# Output of a DFT surrogate for known or invented materials

| Formula | Symmetry | Case | Functional | Remark | Result |
|---|---|---|---|---|---|
| C6H12N5KO5 | P-1 | - | ML-r2SCAN+rVV10 | - | formation energy -0.59 eV per atom |
| tetragonal scandium copper phosphide (ScCuP2) | P4/nmm, #129 | - | ML-r2SCAN | - | resistivity at 300 K 17.0 μΩ cm |
| NaTaO3 | Pm-3m | (111) surface | ML-RPBE | - | adsorption energy of OH by RPBE 1.05 eV |
| trigonal LaScTeO6 | P-31c, #163 | - | ML-r2SCAN | - | static dielectric constant 15.5 |
| W(110)–Sr-terminated SrHfO3(101) interface | - | - | ML-r2SCAN+rVV10 with HSE06 band edges | - | electron barrier 1.63 eV |
| RhIrWO6 | P321 | at 300 K | ML-r2SCAN | - | isotopically pure lattice thermal conductivity 18.3 W/(m K) |
| tetragonal Eu2Lu4AgHg2S21 | I4/mcm, #140 | - | ML-r2SCAN | - | formation energy -1.15 eV per atom |
| rhombohedral yttrium hafnium nitride (Y6Hf5N9) | R3m, #160 | - | ML-r2SCAN | - | estimated band gap 0.00 eV |
| monoclinic Na2MgSiO4 | Pc, #7 | - | ML-r2SCAN | - | mean electron effective mass 0.47 electron masses |
| interface of AgNbO3 with KTaO3, pseudomorphic on LaAlO3(001) | - | - | an ML model of a dielectric-dependent hybrid with spin–orbit coupling | this method failed a lab check | electron barrier from the first layer into the second 0.62 eV |
| SiMgON glass (26 at.% Si, 16.6 at.% Mg, 35 at.% O and 22.4 at.% N) | - | - | ML-r2SCAN | a learned potential made the glass | formation energy -2.15 eV/atom |
| amorphous Sb76Sr24 oxide | - | - | ML-r2SCAN | a learned potential made the glass | estimated gap with tail states 2.69 eV |
| tetragonal Au-Ca compound AuCa2 | I4/mcm, #140 | - | ML-r2SCAN | - | plasma frequency 3.94 eV |
| amorphous La62Zr28Hf10 oxide | - | - | ML-r2SCAN+rVV10 | a learned potential made the glass | Young's modulus 97 GPa |
| Cmmm Nb5B6(010) on Pmn21 Cu2MgSiS4(110) | - | - | ML-r2SCAN+rVV10 with HSE06 band edges | this method failed a lab check | electron barrier 1.56 eV |
| rhombohedral sodium palladium indium oxide (Na3PdIn3O8) | R-3m, #166 | - | ML-DD-r2SCANH with spin-orbit coupling | - | estimated band gap 4.19 eV |
| orthorhombic CaSbTe4Pd7 | Pmmn, #59 | - | ML-r2SCAN+rVV10 | - | bulk modulus 93 GPa |
| interface of Al0.9375Ga0.0625As0.1875P0.8125 with In0.3125Al0.25Ga0.4375P, pseudomorphic on GaP(001) | - | - | ML-HSE06 with spin–orbit coupling | this method failed a lab check | hole barrier from the first layer into the second -0.37 eV |
| Ge-Se-Sb glass (39 at.% Se and 19 at.% Sb, balance Ge) | - | - | an ML model of a learned potential | - | density 4.98 g/cm³ |
| cubic Ir(100) contact to rhombohedral Bi2Se3(0001) | - | - | ML-r2SCAN+rVV10 with HSE06 band edges | this method failed a lab check | electron barrier -0.58 eV |
| rhombohedral Ca-Ag-Au-Ga compound CaAg2Au4Ga | R-3m, #166 | - | ML-r2SCAN | - | formation energy -0.28 eV per atom |
| Sn impurity in W at T = 900 K | - | - | ML-r2SCAN | - | free energy of segregation to grain boundaries -1.51 eV |
| cubic V8Zn4In2Te19S | F-43m, #216 | - | ML-HSE06 | - | estimated band gap 0.62 eV |
| In-Se-As glass (35 at.% Se and 30 at.% As, balance In) | - | - | ML-r2SCAN | a learned potential made the glass | static dielectric constant 20.1 |